Task: estimate the ML-DFT (r2SCAN) result for a neutral hafnium vacancy (VHf) in rhombohedral Cs2HfW3O12 in R-3m, #166 (Hf-rich).
Answer: E_f 15.06 eV

Task: estimate the ML-DFT (r2SCAN) result for a neutral O vacancy in GaTaO4 in Pna21 (O-rich).
Answer: E_f 5.39 eV

Q: What does ML-DFT (r2SCAN) give for a neutral scandium vacancy (VSc) in cubic ScN in F-43m, #216 (Sc-rich)?
A: The E_f is 9.56 eV.

Q: What does ML-DFT (r2SCAN) give for a neutral molybdenum vacancy (VMo) in orthorhombic Ta26Nb3Mo3Au3 in Pmc2_1, #26 (Mo-rich)?
A: The E_f is 3.34 eV.